{"formula": "K2La8O8Te5", "sg": "I4/mmm", "xc": "ML-r2SCAN+U", "remark": "without LO-TO splitting", "highest optical phonon frequency at Γ [cm-1]": 498}
{"formula": "Y12Cu4AuSe4", "sg": "No. 71", "xc": "ML-r2SCAN+rVV10", "bulk modulus K [GPa]": 71}
{"formula": "Ba3(BO3)P", "sg": "P63/mmc", "case": "N on P's site, in the growth that favours it most", "xc": "ML-r2SCAN with HSE06 band edges", "remark": "further charges may be stable", "ΔHf (EF = E_VBM + Eg/2) [eV]": 2.11}
{"formula": "Zr8N5", "sg": "P-4m2", "xc": "ML-DFT-r2SCAN", "bulk modulus K [GPa]": 194}
{"formula": "a-Si19.7Sr14.9Mg5.6O59.8", "xc": "ML-DFT-r2SCAN", "remark": "a learned potential made the glass", "ΔE_form [eV/atom]": -3.11}
{"formula": "AlAs/In0.5Ga0.5As0.375Sb0.625 heterojunction on a (001) GaSb substrate", "xc": "ML-HSE06 with spin–orbit coupling", "remark": "this method failed a lab check", "ΔEc (second layer relative to the first layer) [eV]": -0.28}
{"formula": "β-AlIn0.5Ga0.5O3/β-AlGaO3 on β-Lu2O3(−201)", "xc": "an ML model of a dielectric-dependent hybrid with spin–orbit coupling", "remark": "this method failed a lab check", "ΔEv (first layer relative to the second layer) [eV]": 0.20}
{"formula": "ZrTi2O6", "sg": "No. 12", "xc": "ML-DFT-r2SCAN", "bulk modulus K [GPa]": 178}
{"formula": "(104)-oriented W4Mo3Cr surface", "sg": "No. 123", "xc": "ML-DFT-r2SCAN", "surface energy [J m⁻²]": 3.27}
{"formula": "a-AgPTe (atomic ratio Ag:P:Te = 4:47:49)", "xc": "ML-r2SCAN+rVV10", "remark": "a learned potential made the glass", "mass density ρm [g/cc]": 4.87}
{"formula": "Hf3Zr2Ga3N", "sg": "No. 193", "xc": "ML-DFT-r2SCAN", "predicted energy band gap [eV]": 0.00}
{"formula": "Pb2Ga3CrO8", "sg": "No. 166", "xc": "ML-r2SCAN+U and HSE06", "εs": 17.2}
{"formula": "FeC4N6", "sg": "No. 58", "xc": "ML-DFT-r2SCAN", "mh* [m₀]": 7.7}
{"formula": "hexagonal CsMgPO4·6H2O", "xc": "ML-r2SCAN+rVV10", "bulk modulus K [GPa]": 36.8}
{"formula": "Al0.625In0.375P/In0.125Al0.4375Ga0.4375P heterojunction on a (001) InP substrate", "xc": "ML-HSE06 with spin–orbit coupling", "remark": "this method failed a lab check", "ΔEc (second layer relative to the first layer) [eV]": -0.07}
{"formula": "NiGe contact on CdSe(10-10)", "xc": "ML-DFT-r2SCAN", "energy per unit interface area [J m⁻²]": 1.15}
{"formula": "VCoPd6", "sg": "No. 123", "xc": "ML-DFT-r2SCAN", "ΔEf [eV/atom]": -0.14}
{"formula": "Zn(0001) on NbN(001) (rock salt structure)", "xc": "ML-r2SCAN+rVV10", "remark": "this method failed a lab check", "ideal work of separation [J m⁻²]": 1.29}
{"formula": "BaCu2O3", "sg": "Cmmm", "case": "(110) surface, from the bulk band edges", "xc": "ML-DFT-r2SCAN", "ionization potential [eV]": 3.91}
{"formula": "non-crystalline MgO-Al2O3-Sc2O3-SiO2 (molar ratio 62.6:14.1:8.6:14.7)", "xc": "ML-DFT-HSE06", "remark": "a learned potential made the glass", "predicted electronic band gap taking tail states into account [eV]": 5.02}
{"formula": "Sr3As8Te3", "sg": "P21/m", "case": "(10-1) surface", "xc": "an ML model of the study of adsorption in HSE06+D4 (starting from r2SCAN+rVV10's structures)", "ΔE_H* (HSE06+D4) [eV]": 0.53}
{"formula": "BeZn2Si3P6", "sg": "No. 43", "xc": "ML-DFT-r2SCAN", "ion-clamped dielectric constant (r²SCAN)": 9.3}
{"formula": "Y3In9HgBiPb3", "sg": "R-3m", "case": "(11-20) surface", "xc": "ML-DFT-r2SCAN", "surface energy [J m⁻²]": 0.53}
{"formula": "Ba2Au3Zn4In", "sg": "No. 115", "xc": "ML-DFT-r2SCAN", "shear modulus G [GPa]": 14.1}
{"formula": "ordered W0.25Mo0.75Se2", "sg": "No. 187", "case": "vacant molybdenum site", "xc": "ML-r2SCAN+rVV10 with HSE06 band edges", "remark": "further charges may be stable", "(0/−) acceptor level above the valence band [eV]": 0.49}
{"formula": "cubic ZnSe(110)/tetragonal WSi2(101) interface", "xc": "ML-r2SCAN+rVV10", "remark": "this method failed a lab check", "ideal work of separation [J m⁻²]": 1.16}
{"formula": "Ba6PN2F3", "sg": "No. 12", "xc": "ML-r2SCAN+rVV10", "electron effective mass m* [m₀]": 0.61}
{"formula": "Al", "sg": "No. 194", "case": "dilute Sb impurity", "xc": "ML-DFT-r2SCAN", "enthalpy of solution from the pure element [eV]": 1.34}
{"formula": "chalcopyrite AgAlTe2(103)/trigonal Si3N4(10-10) interface", "xc": "ML-r2SCAN+rVV10", "remark": "this method failed a lab check", "ideal work of separation [J m⁻²]": 1.57}
{"formula": "a-Ca22.6Ge13.5W3.6O60.3", "xc": "ML-r2SCAN+rVV10", "remark": "a learned potential made the glass", "per-atom formation energy [eV/atom]": -2.63}
{"formula": "InAs0.5P0.5/In0.3125Al0.375Ga0.3125As on GaAs(110)", "xc": "ML-HSE06 with spin–orbit coupling", "remark": "this method failed a lab check", "ΔEc (second layer relative to the first layer) [eV]": 0.46}
{"formula": "β-Al0.25In0.5Ga1.25O3/β-AlGaO3 heterojunction on a (001) β-In2O3 substrate", "xc": "an ML model of a dielectric-dependent hybrid with spin–orbit coupling", "remark": "this method failed a lab check", "ΔEv (first layer relative to the second layer) [eV]": 0.19}